Machine-learning estimates, not calculations

* Al(111) (Fm-3m) on top of PrH2(110) (Fm-3m): surrogate r2SCAN+rVV10 work of separation W_sep 1.26 J/m^2
* Ti3AlC2(0001) (P63/mmc) on top of RuAl(111) (Pm-3m): surrogate r2SCAN+rVV10 work of separation W_sep 5.44 J/m^2
* BeTe(100) (F-43m) on top of GaAs(100) (F-43m): surrogate r2SCAN+rVV10 work of separation W_sep 1.46 J/m^2
* LaRu2(110) (Fd-3m) on top of YIr2(110) (Fd-3m): surrogate r2SCAN+rVV10 work of separation W_sep 4.41 J/m^2
* RuSi(110) (P213) on top of Ag2O(110) (Pn-3m): surrogate r2SCAN+rVV10 work of separation W_sep 3.24 J/m^2
* HfSiS(001) (P4/nmm) on top of InSe(0001) (P63/mmc): surrogate r2SCAN+rVV10 (remark: this method failed a lab check: work of separation) work of separation W_sep 0.29 J/m^2
* Nb(110) (Im-3m) on top of TaVO5(010) (Pnma): surrogate r2SCAN+rVV10 (remark: this method failed a lab check: work of separation) work of separation W_sep 2.29 J/m^2
* TiN(100) (Fm-3m) on top of VNi3(112) (I4/mmm): surrogate r2SCAN+rVV10 work of separation W_sep 2.63 J/m^2
* Mo3Ge(100) (Pm-3n) on top of SrTl(111) (Pm-3m): surrogate r2SCAN+rVV10 work of separation W_sep 2.11 J/m^2
* Ti2O(0001) (P-3m1) on top of AlB2(0001) (P6/mmm): surrogate r2SCAN+rVV10 work of separation W_sep 7.36 J/m^2
* Mo3Ge(100) (Pm-3n) on top of V3Ge(100) (Pm-3n): surrogate r2SCAN+rVV10 work of separation W_sep 4.93 J/m^2
* Cu2ZnGeS4(001) (I-42m) on top of Ta3N5(110) (Cmcm): surrogate r2SCAN+rVV10 work of separation W_sep 0.93 J/m^2
* ScPd3(100) (Pm-3m) on top of ScSe(100) (Fm-3m): surrogate r2SCAN+rVV10 work of separation W_sep 2.39 J/m^2
* Pd7Se4(010) (P21212) on top of Ta5Ge3(110) (I4/mcm): surrogate r2SCAN+rVV10 work of separation W_sep 3.75 J/m^2
* Nb3Si(100) (P42/n) on top of TiAl3(112) (I4/mmm): surrogate r2SCAN+rVV10 work of separation W_sep 3.53 J/m^2
* Mo-terminated SrMoO3(001)–Ba(110) interface: surrogate r2SCAN+rVV10 (remark: this method has passed no lab check, and failed one on pairs that react) work of separation W_sep 1.9 J/m^2
* BaF2(110)–Sb(0001) interface: surrogate r2SCAN+rVV10 (remark: this method failed a lab check: a work of adhesion's change between two substrates) work of separation W_sep 0.2 J/m^2
* ZrGe2(010) (Cmcm) on top of CuAl2(211) (I4/mcm): surrogate r2SCAN+rVV10 work of separation W_sep 2.6 J/m^2
* Pm-3m RuAl(110) on P21/c SrBiO3(010): surrogate r2SCAN+rVV10 (remark: this method failed a lab check: work of separation) work of separation W_sep 2.95 J/m^2
* ScB12(110) (Fm-3m) on top of TiTc(110) (Pm-3m): surrogate r2SCAN+rVV10 work of separation W_sep 5.44 J/m^2
* AgCuS(001) (Cmcm) on top of ZnSe(111)B (F-43m): surrogate r2SCAN+rVV10 work of separation W_sep 1.45 J/m^2
* Mo2N(101) (I41/amd) on top of TiC(100) (Fm-3m): surrogate r2SCAN+rVV10 work of separation W_sep 3.99 J/m^2
* MoGe2(001) (Pnma) on top of ThP(100) (Fm-3m): surrogate r2SCAN+rVV10 work of separation W_sep 1.99 J/m^2
* Cmc21 Ge2ON2(010) on Fm-3m Be2C(111): surrogate r2SCAN+rVV10 work of separation W_sep 2.32 J/m^2